According to ML-r²SCAN, Mn2GaSn in P4/mmm has an estimated electronic band gap of 0.00 eV. According to ML-PBEsol, La2TaB4Pd in No. 143 has an estimated electronic band gap of 0.00 eV. At the ML-r²SCAN level, In4Be3 in No. 139 shows a resistivity ρ at 300 K of 10.0 μΩ·cm. At the ML-LDA level, the (111) surface of La2AgAl3 in Fmmm shows a surface energy per unit area of 1.12 J m⁻². According to ML-r2SCAN+rVV10, HfO(NO3)2 (hafnium dinitrate oxide) in No. 129 (remark: without LO-TO splitting) has a highest optical phonon frequency at Γ of 1736 cm-1. At the ML-r2SCAN, from the Fermi surface level, MgZr6Zn5 in No. 14 shows a ⟨ωp⟩ of 1.78 eV. According to ML-r2SCAN+rVV10, the (010) surface of BaBiO2Br in Cmcm has an ionization potential of 6.13 eV. According to an ML model of a dielectric-dependent hybrid + spin-orbit coupling, the junction between Ba0.5Sr0.5ZrO3 and LaAl0.5Sc0.5O3 on BaSnO3(001) (remark: this method failed a lab check) has a conduction band offset ΔEc (positive if lower in the first layer) of 0.99 eV. According to ML-r²SCAN, ZrNi2Si2 in contact with Si(110), with segregated As has a specific interfacial energy of 1.15 J m⁻². At the ML-r²SCAN level, CoCu2Ru2Br in No. 174 shows an enthalpy of formation of 0.10 eV per atom. At the ML-r2SCAN+rVV10 level, RbOsH2Cl8 in No. 2 shows an electron effective mass of 11.6 m_0. At the ML-r2SCAN+rVV10 level, amorphous Si47Mg25Hf17Al11 oxynitride with 25% N (remark: a learned potential made the glass) shows a material density of 4.19 g/cm^3.